So the ML-estimated volume per atom of MnTbSb is 23.2 Å³.
So the ML-estimated volume per atom of MnMgNaSi2FO6 is 11.74 Å³.